Rb$_{3}$CeY$_{2}$S$_{6}$ in C2/m, #12 by ML-r²SCAN+rVV10 => m$_{h}$ 48 m_0
CaHgO$_{2}$ in R$\bar{3}$m, #166 by ML-r²SCAN => m$_{h}$ 1.74 m_0
Mn15O16 in P4/mmm by ML-r²SCAN+U => m$_{h}$ 2.68 m_0
Ni$_{2}$MnF$_{6}$ in P4$_{2}$/mnm, #136 by ML-r²SCAN+U => m$_{h}$ 6.7 m_0
K$_{2}$PuNpSb$_{6}$As$_{2}$Se$_{16}$ in P1, #1 by ML-r²SCAN+rVV10 => m$_{h}$ 8.6 m_0
Al$_{2}$BiTeS$_{5}$ in P3$_{2}$21, #154 by ML-r²SCAN+rVV10, without spin-orbit coupling, averaged at 300 K, over all directions => average effective mass of holes 2.81 m_0
Rb2NbBr4Cl2 in C2/m by ML-r²SCAN+rVV10 => m$_{h}$ 11.6 m_0
Ga3O5 in C2/c by ML-HSE => m$_{h}$ 4.7 m_0
BaAgAsS3 in P21/c by ML-r²SCAN+rVV10 => m$_{h}$ 1.67 m_0
NiTh4(PO4)6 in Pc by ML-r²SCAN+U => m$_{h}$ 17.3 m_0
Li$_{2}$NdCuOTeS in Pmmn, #59 by ML-r²SCAN+rVV10 => m$_{h}$ 0.61 m_0
KHg$_{2}$ScS$_{4}$ in C2/c, #15 by ML-r²SCAN+rVV10 => m$_{h}$ 1.24 m_0